Machine-learning estimates, not calculations

Formula; Functional; Remark; Interfacial work of separation [J/m2]
film of tetragonal Co2B(101) on orthorhombic BiTi8O7(010); ML-estimated r²SCAN+rVV10; -; 3.05
I-4 Cu2ZnGeTe4(100) on Fm-3m CaS(100); ML-estimated r²SCAN+rVV10; -; 0.22
Ti(0001)/C40-structured TaSi2(11−21) interface; ML-estimated r²SCAN+rVV10; this method has passed no lab check, and failed one on pairs that react; 4.58
film of fcc Al(100) on α-NdB3O6(10-1); ML-estimated r²SCAN+rVV10; this method failed a lab check: work of separation; 0.49